{"formula": "amorphous S79La21 oxide", "xc": "ML-HSE", "remark": "a learned potential made the glass", "predicted band gap including tail states [eV]": 5.5}
{"formula": "amorphous Si0.72Mg0.16Sc0.12Ox", "xc": "ML-r²SCAN", "remark": "a learned potential made the glass", "predicted band gap including tail states [eV]": 4.4}
{"formula": "amorphous Si-Ta-Sr-O-N (cation ratio Si:Ta:Sr = 50:34:16, N/(N+O) = 0.23)", "xc": "ML-HSE", "remark": "a learned potential made the glass", "predicted band gap including tail states [eV]": 3.8}
{"formula": "amorphous Sc-Ge-O-N (cation ratio Sc:Ge = 55:45, N/(N+O) = 0.08)", "xc": "ML-HSE", "remark": "a learned potential made the glass", "predicted band gap including tail states [eV]": 4.4}
{"formula": "amorphous Si67Cr33 oxide", "xc": "ML-r²SCAN", "remark": "a learned potential made the glass", "predicted band gap including tail states [eV]": 3.0}
{"formula": "amorphous Ge–Si–Se (23 at.% Ge, 27 at.% Si and 50 at.% Se)", "xc": "ML-HSE", "remark": "a learned potential made the glass", "predicted band gap excluding tail states [eV]": 2.1}
{"formula": "amorphous Mg-Si-O-N (cation ratio Mg:Si = 65:35, N/(N+O) = 0.4)", "xc": "ML-r²SCAN", "remark": "a learned potential made the glass", "predicted band gap including tail states [eV]": 2.8}
{"formula": "amorphous Ga–Ge–Si–Se (8 at.% Ga, 14 at.% Ge, 15 at.% Si and 63 at.% Se)", "xc": "ML-HSE", "remark": "a learned potential made the glass", "predicted band gap excluding tail states [eV]": 2.4}
{"formula": "amorphous Al–Ge–Te (4 at.% Al, 8 at.% Ge and 88 at.% Te)", "xc": "ML-r2SCAN+D3", "remark": "a learned potential made the glass", "predicted band gap excluding tail states [eV]": 0.9}
{"formula": "amorphous Ti0.27Ta0.25La0.24Si0.24Ox", "xc": "ML-r²SCAN", "remark": "a learned potential made the glass", "predicted band gap including tail states [eV]": 3.4}
{"formula": "amorphous Si-La-Ti-O-N (cation ratio Si:La:Ti = 60:35:5, N/(N+O) = 0.4)", "xc": "ML-HSE", "remark": "a learned potential made the glass", "predicted band gap including tail states [eV]": 3.7}
{"formula": "amorphous Ga–As–Te (15 at.% Ga, 15 at.% As and 70 at.% Te)", "xc": "ML-HSE", "remark": "a learned potential made the glass", "predicted band gap excluding tail states [eV]": 1.3}
{"formula": "amorphous GeSrOx (Ge:Sr = 95:5)", "xc": "ML-r²SCAN", "remark": "a learned potential made the glass", "predicted band gap including tail states [eV]": 3.6}
{"formula": "amorphous Si-Y-O-N (cation ratio Si:Y = 74:26, N/(N+O) = 0.32)", "xc": "ML-r²SCAN", "remark": "a learned potential made the glass", "predicted band gap including tail states [eV]": 3.6}
{"formula": "amorphous Mg0.51Al0.28Ta0.12Si0.09Ox", "xc": "ML-HSE", "remark": "a learned potential made the glass", "predicted band gap including tail states [eV]": 5.1}
{"formula": "amorphous Si0.44Ta0.28Al0.28Ox", "xc": "ML-r²SCAN", "remark": "a learned potential made the glass", "predicted band gap including tail states [eV]": 3.8}
{"formula": "amorphous Si-Y-La-O-N (cation ratio Si:Y:La = 80:15:5, N/(N+O) = 0.28)", "xc": "ML-r²SCAN", "remark": "a learned potential made the glass", "predicted band gap including tail states [eV]": 3.6}
{"formula": "amorphous Te-Al-Sr-O-N (cation ratio Te:Al:Sr = 53:39:8, N/(N+O) = 0.23)", "xc": "ML-HSE", "remark": "a learned potential made the glass", "predicted band gap including tail states [eV]": 3.1}
{"formula": "amorphous Ge-Ti-O-N (cation ratio Ge:Ti = 61:39, N/(N+O) = 0.08)", "xc": "ML-HSE", "remark": "a learned potential made the glass", "predicted band gap including tail states [eV]": 3.8}
{"formula": "amorphous Sr49Si31Y20 oxynitride with 23% N", "xc": "ML-r²SCAN", "remark": "a learned potential made the glass", "predicted band gap including tail states [eV]": 2.7}
{"formula": "amorphous Sb–Se–S (25 at.% Sb, 32 at.% Se and 43 at.% S)", "xc": "ML-r2SCAN+D3", "remark": "a learned potential made the glass", "predicted band gap excluding tail states [eV]": 1.2}
{"formula": "amorphous As–Sb–Te–S (16 at.% As, 9 at.% Sb, 8 at.% Te and 67 at.% S)", "xc": "ML-HSE", "remark": "a learned potential made the glass", "predicted band gap excluding tail states [eV]": 2.1}
{"formula": "amorphous Si15Sb10S47Te28", "xc": "ML-HSE", "remark": "a learned potential made the glass", "predicted band gap excluding tail states [eV]": 2.0}
{"formula": "amorphous Si50Te50", "xc": "ML-r2SCAN+D3", "remark": "a learned potential made the glass", "predicted band gap excluding tail states [eV]": 1.3}
{"formula": "amorphous Ga–Ge–Te–Se (13 at.% Ga, 21 at.% Ge, 39 at.% Te and 27 at.% Se)", "xc": "ML-r2SCAN+D3", "remark": "a learned potential made the glass", "predicted band gap excluding tail states [eV]": 1.2}
{"formula": "amorphous As83Al17 oxide", "xc": "ML-r²SCAN", "remark": "a learned potential made the glass", "predicted band gap including tail states [eV]": 3.4}
{"formula": "amorphous Ge8Te92", "xc": "ML-r2SCAN+D3", "remark": "a learned potential made the glass", "predicted band gap excluding tail states [eV]": 0.9}
{"formula": "amorphous Ga-Y-O-N (cation ratio Ga:Y = 85:15, N/(N+O) = 0.26)", "xc": "ML-r²SCAN", "remark": "a learned potential made the glass", "predicted band gap including tail states [eV]": 2.6}
{"formula": "amorphous Ge–Si–Se (9 at.% Ge, 21 at.% Si and 70 at.% Se)", "xc": "ML-r2SCAN+D3", "remark": "a learned potential made the glass", "predicted band gap excluding tail states [eV]": 2.0}
{"formula": "amorphous Si0.57La0.39Ti0.04Ox", "xc": "ML-r²SCAN", "remark": "a learned potential made the glass", "predicted band gap including tail states [eV]": 4.0}
{"formula": "amorphous Si41Sr37Y22 oxynitride with 40% N", "xc": "ML-r²SCAN", "remark": "a learned potential made the glass", "predicted band gap including tail states [eV]": 2.7}
{"formula": "amorphous Ge25Sb16Se59", "xc": "ML-HSE", "remark": "a learned potential made the glass", "predicted band gap excluding tail states [eV]": 2.0}